Machine-learning estimates, not calculations

pyrite-type CuS2(100) grown on SnSe(010) (Cmcm) by ML-r2SCAN+rVV10 (remark: this method failed a lab check: work of separation) → interface separation energy 0.48 J m⁻²
Ta-ended TaB2(0001) covered by Ce(001) by ML-r2SCAN+rVV10 (remark: this method has passed no lab check, and failed one on pairs that react) → work of interfacial separation per unit area 3.52 J m⁻²
P6/mmm NbB2(11-20) on Fm-3m Pt(111) by ML-r2SCAN+rVV10 → interface separation energy 4.87 J m⁻²
cubic BaMoO3(110) grown on cubic AlAs(110) by ML-r2SCAN+rVV10 (remark: this method failed a lab check: work of separation) → interface separation energy 1.68 J m⁻²
hexagonal Hf(10-11) grown on tetragonal CuAlS2(101) by ML-r2SCAN+rVV10 (remark: this method failed a lab check: work of separation) → interface separation energy 2.31 J m⁻²
hcp Lu(10-11) grown on orthorhombic CaBr2(100) by ML-r2SCAN+rVV10 (remark: this method failed a lab check: work of separation) → interface separation energy 0.8 J m⁻²
bcc Cs(110) grown on ferroelectric orthorhombic ZrO2(100) by ML-r2SCAN+rVV10 (remark: this method failed a lab check: work of separation) → interface separation energy 0.69 J m⁻²
I-4 Zr3Te(110) on Cmcm Sr2Ta2O7(010) by ML-r2SCAN+rVV10 (remark: this method failed a lab check: work of separation) → interface separation energy 1.55 J m⁻²
BaO(110) covered by RuAl(110) by ML-r2SCAN+rVV10 (remark: this method failed a lab check: a work of adhesion's change between two substrates) → work of interfacial separation per unit area 1.25 J m⁻²
cubic YH2(111) grown on orthorhombic PdSi(111) by ML-r2SCAN+rVV10 → interface separation energy 1.96 J m⁻²
CoAl(110) on CoSi2(110) (fluorite structure) by ML-r2SCAN+rVV10 (remark: this method has passed no lab check, and failed one on pairs that react) → work of interfacial separation per unit area 3.78 J m⁻²
P63/mmc Os(10-10) on R-3m CaCN2(01-12) by ML-r2SCAN+rVV10 (remark: this method failed a lab check: work of separation) → interface separation energy 1.1 J m⁻²
PtCoO2(11−20) covered by RuAl(110) by ML-r2SCAN+rVV10 (remark: this method has passed no lab check, and failed one on pairs that react) → work of interfacial separation per unit area 3.01 J m⁻²
cubic MgAu(100) grown on hexagonal InGaO3(10-12) by ML-r2SCAN+rVV10 (remark: this method failed a lab check: work of separation) → interface separation energy 2.76 J m⁻²
I41/amd YSi2(001) on I4/mmm Ba2SnO4(001) by ML-r2SCAN+rVV10 (remark: this method failed a lab check: work of separation) → interface separation energy 0.89 J m⁻²
α-Ge3N4(10-10) grown on cubic GeTe(110) by ML-r2SCAN+rVV10 → interface separation energy 1.76 J m⁻²